Rough figures, taken from calculations and perturbed at random.

[approximate r²SCAN] The lowest total energy found for defects 3.73 Å apart minus that of the nearest pair in the +1 charge state for a boron-for-gallium substitution neighboring an oxygen-for-nitrogen substitution in GaN is 0.3 eV.
For the pairing energy (energy cost of separating the pair) for neutral pair from neutral constituents of a silicon-for-gallium substitution neighboring a silicon-for-gallium substitution in GaN, approximate HSE yields about -0.3 eV.
[approximate HSE] The E(dopant in AlN) − E(dopant in GaN) for Sn substituting for Al or Ga at the AlN/GaN(0001) interface (2.85×10¹⁴ per cm²) is about 0.29 eV.
For the valence band offset of TbVO4 with respect to SiC for the zircon-type TbVO4(110)/4H SiC(10-10) interface (remark: 4f levels left out), the approximate r2SCAN+rVV10 with HSE06 band edges value is about -3.71 eV.
Entry for Ga on Al's site next to O on N's site in wurtzite AlN (P63mc): approximate HSE pairing energy (energy cost of separating the pair) for neutral pair from neutral constituents = 0.7 eV.
For 1L-ZrNI/1L-Bi2Te2Se (remark: this method failed a lab check: barrier for holes), the valence band offset of Bi2Te2Se with respect to ZrNI at the approximate r2SCAN+rVV10 with HSE06 band edges level of theory is -0.5 eV.
Based on approximate r²SCAN, the vacancy formation energy for migration of the Mg_{Ni}–Vac_{Ni} pair in Ni is estimated at about 1.54 eV.
The approximate r²SCAN number for the upper bound for the barrier height of long-range 3-D migration of H migration by the interstitial mechanism in YF3 (Pnma, orthorhombic, charge +1) is about 0.55 eV.
If you need the dopant energy when replacing gallium in the seventh atomic layer on the GaAs side, referenced to the principal interface site for Sc substituting for Al or Ga at the Al0.25Ga0.75As/GaAs(001) interface (1.56×10¹⁴ per cm²), approximate r²SCAN gives 0.1 eV.
Turning to Zn substituting for Al or Ga at the Al0.25Ga0.75N/GaN(0001) interface (2.85×10¹⁴ per cm²), the approximate HSE bulk-to-interface segregation energy ΔE_seg (Al0.25Ga0.75N bulk reference) amounts to about 0.0 eV.
